Rough figures, taken from calculations and perturbed at random

Q: What does approximate DFT-HSE06 give for the C-C pair (C_i–C_i) in Si-I?
A: The transition level ε(−1/0) measured from the VBM is 1.42 eV.

Q: What does approximate DFT-HSE06 give for the H-Si pair (H_i–Si_Ge) in α-quartz GeO2 in P3121, no. 152 (remark: the host may rearrange around Si_Ge–H_i(-1))?
A: The transition level ε(−1/+1) measured from the VBM is 4.53 eV.

Q: What does approximate DFT-HSE06 give for Ge hopping between interstitial positions in BAs in F-43m, no. 216 (zinc-blende, charge state 0)?
A: The three-dimensional migration energy is 2.25 eV.

Q: What does approximate DFT-HSE06 give for Al on Sc's site next to a vacancy of Sc in cubic Sc2O3 in Ia-3 (remark: the host may rearrange around Al_Sc–v_Sc(+1); the host may rearrange around v_Sc(+1))?
A: The pair binding energy for Al_Sc^0 + Va_Sc^+1 → (Al_Sc-Va_Sc)^+1 (energy cost of separating the pair) is 0.56 eV.

Task: estimate the approximate DFT-HSE06 result for Na on Mg's site next to Ti on Mg's site in MgO in Fm-3m.
Answer: pair binding energy for Na_Mg^-1 + Ti_Mg^+1 → (Na_Mg-Ti_Mg)^0 (energy cost of separating the pair) 0.74 eV

Task: estimate the approximate DFT-HSE06 result for the P-P pair (P_C–P_C) in diamond (C) (remark: P_C–P_C(0) has rearranged away from the named sites; the host may rearrange around P_C–P_C(0)).
Answer: transition level ε(0/+2) measured from the VBM 2.69 eV

Task: estimate the approximate DFT-HSE06 result for the vacancy-Ge pair (Va_Si–Ge_Si) in alpha-quartz SiO2 (remark: Ge_Si–v_Si can rearrange into a lower defect).
Answer: pair binding energy for neutral defects (energy cost of separating the pair) 0.16 eV

Task: estimate the approximate DFT-HSE06 result for the Hf-Cl pair (Hf_Ga–Cl_O) in monoclinic Ga2O3.
Answer: pair binding energy for EF at midgap (energy cost of separating the pair) -1.38 eV

Q: What does approximate DFT-HSE06 give for the vacancy-S pair (Va_P–S_P) in zincblende GaP in F-43m, no. 216 (remark: S_P–v_P(-2) can rearrange into a lower defect; S_P–v_P can rearrange into a lower defect; v_P(-3) can rearrange into a lower defect; v_P can rearrange into a lower defect; a lower state of v_P(-3) may be missing)?
A: The pair binding energy for S_P^+1 + Va_P^-3 → (S_P-Va_P)^-2 (energy cost of separating the pair) is 0.94 eV.

Q: What does approximate DFT-HSE06 give for Sn on In's site next to a vacancy of In in CuAu-I ordered InGaAs2 in P-4m2 (an ordered alloy) (remark: Sn_In–v_In can rearrange into a lower defect; v_In can rearrange into a lower defect)?
A: The pair binding energy for neutral defects (energy cost of separating the pair) is 0.86 eV.

Task: estimate the approximate DFT-HSE06 result for the N-Al pair (N_O–Al_Zn) in InGaZnO4 in P2/m, no. 10 (chemically ordered alloy).
Answer: pair binding energy for EF at the CBM (energy cost of separating the pair) 0.79 eV

Task: estimate the approximate DFT-r2SCAN result for W migration by the interstitial mechanism in SiGe in F-43m (ordered zinc-blende, charge 0) (remark: At the highest saddle the closed shell isn't the lowest electronic state; If the spin changes on the way, to 2 unpaired electrons, the barrier in r2SCAN could be as low as 2.16 eV; If the spin changes on the way, to 2 unpaired electrons, the barrier in HSE06 could be as low as 2.18 eV; If the spin changes on the way, to 4 unpaired electrons, the barrier in r2SCAN in the smaller cell could be as low as 2.20 eV).
Answer: three-dimensional migration energy 3.11 eV